Task: estimate the ML-r2SCAN with HSE06 band edges result for the Cr$_3$Ge/InAlAs$_2$(110) interface (remark: this method failed a lab check).
Answer: electron injection barrier 0.46 eV

Task: estimate the ML-r2SCAN with HSE06 band edges result for AuCu3 on c-BN(110) (remark: this method failed a lab check).
Answer: electron injection barrier 2.59 eV

Q: What does ML-r2SCAN with HSE06 band edges give for TiIr on CdS(0001) (remark: this method failed a lab check)?
A: The electron injection barrier is -0.14 eV.

Q: What does ML-r2SCAN with HSE06 band edges give for CaAu5 on AlGaSb2(110) (remark: this method failed a lab check)?
A: The electron injection barrier is 0.46 eV.

Task: estimate the ML-r2SCAN with HSE06 band edges result for the V$_3$Rh/6H-SiC(0001) interface (remark: this method failed a lab check).
Answer: electron injection barrier 0.85 eV

Q: What does ML-r2SCAN with HSE06 band edges give for the TiZn$_3$/GaP(110) interface (remark: this method failed a lab check)?
A: The electron injection barrier is 1.11 eV.

Task: estimate the ML-r2SCAN with HSE06 band edges result for the Os/AlN(000$\bar{1}$) interface (remark: this method failed a lab check).
Answer: electron injection barrier 2.98 eV

Task: estimate the ML-r2SCAN with HSE06 band edges result for Na on β-Ga2O3(010) (remark: this method failed a lab check).
Answer: electron injection barrier 0.42 eV

Q: What does ML-r2SCAN with HSE06 band edges give for HfRh3 on AlN(0001) (remark: this method failed a lab check)?
A: The electron injection barrier is 3.06 eV.

Q: What does ML-r2SCAN with HSE06 band edges give for the TiNi/diamond(110) interface (remark: this method failed a lab check)?
A: The electron injection barrier is 4.34 eV.

Q: What does ML-r2SCAN with HSE06 band edges give for the La/α-Ga$_2$O$_3$(0001) interface (remark: this method failed a lab check)?
A: The electron injection barrier is -0.06 eV.

Q: What does ML-r2SCAN with HSE06 band edges give for the YSe/Si(111) interface, with interfacial Pt (remark: this method failed a lab check)?
A: The electron injection barrier is 0.50 eV.

Q: What does ML-r2SCAN with HSE06 band edges give for RhPb2 on Si(110), with segregated Al (remark: this method failed a lab check)?
A: The electron injection barrier is 0.61 eV.

Q: What does ML-r2SCAN with HSE06 band edges give for the VNi$_2$/AlN(000$\bar{1}$) interface (remark: this method failed a lab check)?
A: The electron injection barrier is 2.35 eV.

Task: estimate the ML-r2SCAN with HSE06 band edges result for HfSi on c-BN(110) (remark: this method failed a lab check).
Answer: electron injection barrier 3.21 eV

Q: What does ML-r2SCAN with HSE06 band edges give for the Co$_2$P/InGaP$_2$(110) interface (remark: this method failed a lab check)?
A: The electron injection barrier is 0.74 eV.

Task: estimate the ML-r2SCAN with HSE06 band edges result for the ZrRu/ZnO(0001) interface (remark: this method failed a lab check).
Answer: electron injection barrier -0.67 eV

Q: What does ML-r2SCAN with HSE06 band edges give for Sc on ZnO(000-1) (remark: this method failed a lab check)?
A: The electron injection barrier is -0.10 eV.

Q: What does ML-r2SCAN with HSE06 band edges give for the NiP/GaN(10$\bar{1}$0) interface (remark: this method failed a lab check)?
A: The electron injection barrier is 0.81 eV.

Task: estimate the ML-r2SCAN with HSE06 band edges result for VIr on AlGaN2(000-1) (remark: this method failed a lab check).
Answer: electron injection barrier 1.55 eV

Task: estimate the ML-r2SCAN with HSE06 band edges result for the VRh/GaN(000$\bar{1}$) interface (remark: this method failed a lab check).
Answer: electron injection barrier 0.63 eV

Task: estimate the ML-r2SCAN with HSE06 band edges result for the IrGa/BP(110) interface (remark: this method failed a lab check).
Answer: electron injection barrier 1.37 eV

Task: estimate the ML-r2SCAN with HSE06 band edges result for the NbH$_2$/ZnS(110) interface (remark: this method failed a lab check).
Answer: electron injection barrier 1.38 eV

Task: estimate the ML-r2SCAN with HSE06 band edges result for the GdSi$_2$/AlGaAs$_2$(110) interface (remark: this method failed a lab check; 4f levels left out).
Answer: electron injection barrier 0.97 eV

Task: estimate the ML-r2SCAN with HSE06 band edges result for the YCu$_2$/Ge(110) interface (remark: this method failed a lab check).
Answer: electron injection barrier 0.48 eV

Q: What does ML-r2SCAN with HSE06 band edges give for the MoIr$_3$/AlGaN$_2$(000$\bar{1}$) interface (remark: this method failed a lab check)?
A: The electron injection barrier is 2.08 eV.

Task: estimate the ML-r2SCAN with HSE06 band edges result for Cr3Ga on InAs(001) (remark: this method failed a lab check).
Answer: electron injection barrier -0.37 eV

Q: What does ML-r2SCAN with HSE06 band edges give for the ScGe/InP(001) interface (remark: this method failed a lab check)?
A: The electron injection barrier is 0.16 eV.

Task: estimate the ML-r2SCAN with HSE06 band edges result for the ScAs/AlN(000$\bar{1}$) interface (remark: this method failed a lab check).
Answer: electron injection barrier 2.37 eV

Task: estimate the ML-r2SCAN with HSE06 band edges result for the Y$_3$Si$_5$/ZnO(10$\bar{1}$0) interface (remark: this method failed a lab check).
Answer: electron injection barrier -0.36 eV

Task: estimate the ML-r2SCAN with HSE06 band edges result for the V$_3$Pt/BP(110) interface (remark: this method failed a lab check).
Answer: electron injection barrier 1.25 eV

Task: estimate the ML-r2SCAN with HSE06 band edges result for ScGa3 on BP(001) (remark: this method failed a lab check).
Answer: electron injection barrier 0.80 eV